Rough figures, taken from calculations and perturbed at random

wurtzite aluminum nitride (P6_3mc, #186), complex of a Zn dopant on an Al site and a N-site vacancy / approximate HSE06 / binding energy (positive if they attract) (Zn_Al(-1) + v_N(0) → Zn_Al–v_N(-1)) 0.85 eV
cubic diamond (carbon), complex of a substitutional As impurity and a substitutional Si impurity / approximate HSE06 / binding energy (positive if they attract) (As_C(+1) + Si_C(0) → As_C–Si_C(+1)) -1.43 eV
sinoite (disilicon dinitride oxide), complex of a C dopant on a N site and a N-site vacancy / approximate HSE06 (remark: C_N–v_N(0) can rearrange into a lower defect; C_N–v_N can rearrange into a lower defect; v_N can rearrange into a lower defect) / binding energy (positive if they attract) (C_N(-1) + v_N(+1) → C_N–v_N(0)) 1.46 eV
α-quartz SiO2 (P3221), Mg on Si's site next to Sn on Si's site / approximate HSE06 / binding energy (positive if they attract) (Mg_Si(-1) + Sn_Si(0) → Mg_Si–Sn_Si(-1)) 0.22 eV
zinc-blende GaP (F-43m), Si on Ga's site next to Si on Ga's site / approximate HSE06 / binding energy (positive if they attract) (between neutral defects) 0.88 eV
2H-tungsten diselenide (P6_3/mmc, #194), complex of a Cl dopant on a Se site and a Se-site vacancy / approximate HSE06 / binding energy (positive if they attract) (Cl_Se(+1) + v_Se(-1) → Cl_Se–v_Se(0)) 0.92 eV
wurtzite gallium nitride, complex of a F dopant on a N site and an O dopant on a N site / approximate HSE06 / binding energy (positive if they attract) (Fermi level at the conduction band's bottom) 0.93 eV
diamond cubic silicon, complex of a substitutional Au impurity and a substitutional Te impurity / approximate HSE06 / binding energy (positive if they attract) (between neutral defects) 2.1 eV